Output of a DFT surrogate (not simulated directly):

Calculations on Ag3Ge7 (C2/m, monoclinic) with ML-r2SCAN yield an estimated band gap including spin-orbit coupling of 0.00 eV.
With ML-HSE06, we obtain for krypton dichloride (KrCl2) (Cc, monoclinic) an estimated band gap including spin-orbit coupling of 3.30 eV.